Estimated by a model fitted to DFT

Compound; Method; Remark; Work of interfacial separation [J/m²]
trigonal NiTe2(0001)/hexagonal MoSe2(0001) junction; ML-estimated r²SCAN+rVV10; this method failed a lab check: work of separation; 0.3
η′-Cu6Sn5(001)/D03 LaMg3(110) junction; ML-estimated r²SCAN+rVV10; -; 2.1
tetragonal HfO2(101)/rhombohedral Ge4As2Te7(0001) junction; ML-estimated r²SCAN+rVV10; -; 0.4
Fm-3m Ca(100) on Pm-3m YbHg(100); ML-estimated r²SCAN+rVV10; -; 1.7